Machine-learning estimates, not calculations

estimated r2SCAN+rVV10 predicts that Zr5Te4(110) on top of iron(110) has an ideal work of separation (W_sep) of 2.09 J/m².
estimated r2SCAN+rVV10 predicts that BaAu2O4(100) on top of monoclinic hafnium oxide (10-1) has an ideal work of separation (W_sep) of 2.26 J/m².
estimated r2SCAN+rVV10 predicts that RbErS2(0001) on top of RbTbSe2(11-20) has an ideal work of separation (W_sep) of 0.32 J/m².
estimated r2SCAN+rVV10 predicts that Cd(0001) on Sr-ended SrZrO3(101) (orthorhombic perovskite structure) (remark: this method failed a lab check: a work of adhesion's change between two substrates) has a separation work of 0.67 J/m².
estimated r2SCAN+rVV10 predicts that Ag(001) on MoB2(01−12) (rhombohedral MoB2 structure) (remark: this method has passed no lab check, and failed one on pairs that react) has a separation work of 2.45 J/m².
estimated r2SCAN+rVV10 gives TaIr3(110) on top of copper gallium diselenide (110) (remark: this method failed a lab check: work of separation) an ideal work of separation (W_sep) of 2.74 J/m².
estimated r2SCAN+rVV10 gives HoRh(110) on top of potassium iodide (110) (remark: this method failed a lab check: work of separation) an ideal work of separation (W_sep) of 0.71 J/m².
estimated r2SCAN+rVV10 gives Nb4AlC3(0001) on top of K2PtS2(011) (remark: this method failed a lab check: work of separation) an ideal work of separation (W_sep) of 1.67 J/m².
estimated r2SCAN+rVV10 gives ZrIr3(111) on top of HoRh(111) an ideal work of separation (W_sep) of 3.79 J/m².
estimated r2SCAN+rVV10 gives trinickel boride (001) on top of nickel diantimonide (010) an ideal work of separation (W_sep) of 2.87 J/m².
estimated r2SCAN+rVV10 predicts that Fm-3m ScAs(100) on P-62m TaN(10-10) has an ideal work of separation (W_sep) of 2.35 J/m².
estimated r2SCAN+rVV10 gives the dimolybdenum nitride (100)–thallium(0001) interface (remark: this method has passed no lab check, and failed one on pairs that react) a separation work of 1.63 J/m².
estimated r2SCAN+rVV10 gives iridium oxide (110) on top of titanium aluminide (001) an ideal work of separation (W_sep) of 6.15 J/m².
estimated r2SCAN+rVV10 predicts that dysprosium(0001) on top of titanium diantimonide (112) has an ideal work of separation (W_sep) of 2.61 J/m².
estimated r2SCAN+rVV10 predicts that cobalt monoboride (001) on top of potassium chloride (100) (remark: this method failed a lab check: work of separation) has an ideal work of separation (W_sep) of 0.53 J/m².
estimated r2SCAN+rVV10 predicts that Cmc21 K2S3(010) on Fm-3m TmN(100) has an ideal work of separation (W_sep) of 0.62 J/m².
estimated r2SCAN+rVV10 predicts that neodymium monoselenide (100) on top of lead selenide (110) (remark: this method failed a lab check: work of separation) has an ideal work of separation (W_sep) of 0.95 J/m².
estimated r2SCAN+rVV10 gives the tantalum pentoxide (111)–vanadium(110) interface (remark: this method failed a lab check: a work of adhesion's change between two substrates) a separation work of 2.74 J/m².
estimated r2SCAN+rVV10 gives Ni3Sn4(100) on top of HgIn(01-12) an ideal work of separation (W_sep) of 2.05 J/m².
estimated r2SCAN+rVV10 gives indium monoselenide (0001) [P63/mmc] on top of beryllium telluride (110) an ideal work of separation (W_sep) of 0.16 J/m².
estimated r2SCAN+rVV10 gives chromium monoboride (021) on top of HfRu(110) an ideal work of separation (W_sep) of 5.08 J/m².
estimated r2SCAN+rVV10 predicts that rubidium oxide (110) on top of cesium lead fluoride (100) has an ideal work of separation (W_sep) of 0.8 J/m².
estimated r2SCAN+rVV10 predicts that the B-ended ditantalum boride (001)–platinum(001) interface (remark: this method has passed no lab check, and failed one on pairs that react) has a separation work of 5.28 J/m².
estimated r2SCAN+rVV10 gives ZrIr3(111) on top of tantalum pentoxide (100) (remark: this method failed a lab check: work of separation) an ideal work of separation (W_sep) of 1.92 J/m².
estimated r2SCAN+rVV10 gives Pnma PdSi(101) on Pnma LaBO3(100) (remark: this method failed a lab check: work of separation) an ideal work of separation (W_sep) of 0.93 J/m².
estimated r2SCAN+rVV10 predicts that magnesium(10-10) on top of TbZn(100) has an ideal work of separation (W_sep) of 1.82 J/m².
estimated r2SCAN+rVV10 gives PtCoO2(0001) on top of titanium digermanide (001) an ideal work of separation (W_sep) of 5.88 J/m².
estimated r2SCAN+rVV10 gives PdGa(100) on top of barium hydride chloride (001) (remark: this method failed a lab check: work of separation) an ideal work of separation (W_sep) of 0.43 J/m².
estimated r2SCAN+rVV10 predicts that Im-3m Fe(110) on P42/mnm RuO2(100) has an ideal work of separation (W_sep) of 3.78 J/m².
estimated r2SCAN+rVV10 predicts that P21/c La2SiO5(100) on Pca21 ZrO2(100) has an ideal work of separation (W_sep) of 1.53 J/m².
estimated r2SCAN+rVV10 gives the zinc blende-structured boron nitride (110)–copper(111) interface (remark: this method failed its lab check) a separation work of 1.25 J/m².
estimated r2SCAN+rVV10 gives the pentatitanium trisilicide (10−10)–zinc(0001) interface (remark: this method has passed no lab check, and failed one on pairs that react) a separation work of 2.13 J/m².